At the ML-r²SCAN level, SrSiP2 (C2/c) (at 300 K) shows an isotope-pure lattice thermal conductivity (LTC) of 1.71 W/(m·K).
According to ML-HSE, Ba₅I₂O₁₂ (Pnma) has a predicted band gap Eg of 4.52 eV.
According to ML-r2SCAN+rVV10, NiAl(110) on YB₂(101̄1) (remark: this method failed a lab check) has a work of interfacial separation per unit area of 2.64 J m⁻².
At the ML-r²SCAN level, FrIn2Si2AgO8 (P213) shows a high-frequency dielectric constant ε∞ of 3.08.